Estimated by a model fitted to DFT

compound  symmetry  system  method  remark  result
wurtzite AlN  -  As at a N site next to B on the Al site  estimated HSE06  -  binding energy (positive if they attract) (As_N(+2) + B_Al(+1) → As_N–B_Al(+3)) 2.03 eV
quartz (silica)  P3221  B substitutional on Si complexed with interstitial vanadium  ML-predicted hybrid DFT (HSE06)  -  binding energy (positive if they attract) (B_Si(-1) + vanadium_i(0) → B_Si–vanadium_i(-1)) 0.48 eV
α-Al2O3  -  N at a site normally held by O directly beside Ga on the O sublattice  estimated HSE06  shallow levels aren't counted  transition level above valence band (-2/-3) 6.89 eV
polar orthorhombic HfO2  Pca21  K on Hf's site next to Sr on Hf's site  ML-estimated HSE06  -  binding energy (positive if they attract) (K_Hf(-1) + Sr_Hf(0) → K_Hf–Sr_Hf(-1)) 1.21 eV